Cr1 Rh6 Zn1 (C2/c); ML-r2SCAN meta-GGA; shear modulus 113 GPa
Al9 P6 Pt7 (P1̄); ML-r2SCAN meta-GGA; shear modulus 57 GPa
Cu7Zn2Al (Amm2); ML-r2SCAN meta-GGA; shear modulus 42.7 GPa
Ba11 Mo3 O22 Ra2 (C2); ML-DFT (PBEsol); shear modulus 32.2 GPa
Mo2 N4 Pb1 Sn1 Zr4 (Pmm2); ML-r2SCAN meta-GGA; shear modulus 62 GPa
C4 Co1 N6 (Pnnm); ML-r2SCAN meta-GGA; shear modulus 11.4 GPa
Ti23Al4Ga3Sn3 (P-62c); ML-r2SCAN meta-GGA; shear modulus 65 GPa
La3 Li2 N8 Na2 Sc3 (R3m); ML-r2SCAN meta-GGA; shear modulus 52 GPa
La2Al4ZnAu3 (P-4m2); ML-r2SCAN meta-GGA; shear modulus 42.9 GPa
As4 Ca1 La3 (Pm3̄m); ML-r²SCAN+rVV10; shear modulus 29.5 GPa
Cd9 Cr3 Ir7 Lu3 (Pmmm); ML-r2SCAN meta-GGA; shear modulus 50 GPa
As1 O1 Sb3 Se5 (P3m1); ML-r²SCAN+rVV10; shear modulus 17.0 GPa